Surrogate-model predictions

| formula | method | remark | W_sep [J/m^2] |
|---|---|---|---|
| film of AlB2-type ThNi2(10-11) on orthorhombic perovskite LaCrO3(100) | ML-estimated r²SCAN+rVV10 | this method failed a lab check: work of separation | 2.1 |
| film of B2 NdCd(110) on hexagonal Be(0001) | ML-estimated r²SCAN+rVV10 | - | 2.2 |
| film of hexagonal TaB2(10-11) on yellow TlI(010) | ML-estimated r²SCAN+rVV10 | this method failed a lab check: work of separation | 0.5 |
| Pm-3m SrMg(110) on Fm-3m MgO(100) | ML-estimated r²SCAN+rVV10 | this method failed a lab check: work of separation | 0.4 |